Estimated by a model fitted to DFT

- Ni3Sn4(001) [C2/m] on top of Rh2P(100) [Fm-3m]: surrogate r2SCAN+rVV10 ideal work of separation (W_sep) 3.69 J/m²
- Li(110) [Im-3m] on top of Cr(111) [Im-3m]: surrogate r2SCAN+rVV10 ideal work of separation (W_sep) 2.08 J/m²
- Pm(0001) [P6_3/mmc] on top of NiSi2(111) [Fm-3m]: surrogate r2SCAN+rVV10 ideal work of separation (W_sep) 3.57 J/m²
- YPO4(100) [I4_1/amd] on top of CaH2(001) [Pnma]: surrogate r2SCAN+rVV10 ideal work of separation (W_sep) 1.3 J/m²